Estimated by a model fitted to DFT

We ran surrogate r2SCAN+rVV10 on the L10 MnPt (101)/orthorhombic Ru5Si3 (010) interface and found that its work of separation is 3.6 J/m². We ran surrogate r2SCAN+rVV10 on the bcc V (100)/tetragonal AgAlSe2 (101) interface (remark: this method failed a lab check: work of separation) and found that its work of separation is 2.4 J/m². We ran surrogate r2SCAN+rVV10 on the B-terminated aluminium diboride-structured NbB2 (0001)/Pt3Sn (111) interface (remark: this method has passed no lab check, and failed one on pairs that react) and found that its work of separation is 3 J/m². When P-62m TaN(10-10) on P2/c InNbO4(010) is calculated with surrogate r2SCAN+rVV10 (remark: this method failed a lab check: work of separation), the work of separation is 3 J/m².